Estimates, from a fitted model

Each compound, then its ML-estimated linear thermal expansion coefficient [ppm/°C]
Zn0.03Cu0.97GeO3: 8.1
Na2In0.6Ga1.4SnS6: 13.6
YbP0.9As0.1: 11.6
CaN: 16.3
EuGeSe: 13.2
Pb0.83Cd0.17Te: 20.8
BaCs3TeBr3Cl6: 36.8
LaNaSi2O6 (C2/c, monoclinic): 10.1
Mo3NaO9: 17.2
Ga2Sr3As4: 13.4
Nb0.1Ta0.9: 6.8
Ni2InC: 12.3
B0.94Er0.06NO2F4: 29.4
V6AsO10: 10.9
SrCo2Ge2O8: 7.7
Hf3SiC2: 7.7
Pt2Ni15Ce3La: 11.3
Mg2SiSe0.03O3.97: 8.8
HgTlS2: 15.6
GaKS2O6: 21.6
LiS2AsO9: 17.2
LaCr0.5Mg0.5O3: 10.4
Ti2AlC0.8N0.2: 8.3
NiZrO3: 9.3